Read every value below as a machine-learned estimate of what the stated method would give, not as a calculation or measurement. Some random noise has been added.

Estimated relaxed separation work (lower of the values for leaving the impurity on the film or on the substrate) for Al$_{2}$O$_{3}$ (11-20) (corundum type) covered first with a sheet density of 1.3e15 C atoms per cm² and then with Ta (110) (remark: not checked against measurements) (surrogate r²SCAN): about 1.06 J m-2.
For the interfacial work of separation for Ta (110) on M′-fergusonite-structured YTaO$_{4}$ (010) with Cr at 1/4 monolayer coverage where the two meet (remark: this method failed a lab check: a work of adhesion's change between two substrates), the surrogate r²SCAN+rVV10 value is about 1.4 J m-2.
Checked the surrogate r²SCAN+rVV10 relaxed film-substrate work of separation for an overlayer of Au (001) on rutile-structured IrO$_{2}$ (100) with an amount of C equivalent to 1/2 ML at the buried interface (remark: this method has passed no lab check, and failed one on pairs that react) and got 1.9 J m-2.
Surrogate r²SCAN+rVV10 predicts the relaxed interfacial work of separation for the Zr (0001)/Hf-terminated aluminium diboride-structured HfB$_{2}$ (0001) interface after the addition of O at a dose of 3.4e14 cm^-2 (remark: this method has passed no lab check, and failed one on pairs that react) to be 3.8 J m-2.
As for a layer of In (101) on a substrate of CrB-structured VB (111) with Ti impurities at 4.6e14 cm⁻² sandwiched between them (remark: this method has passed no lab check, and failed one on pairs that react), the interfacial work of separation with surrogate r²SCAN+rVV10 comes out at 2.7 J m-2.
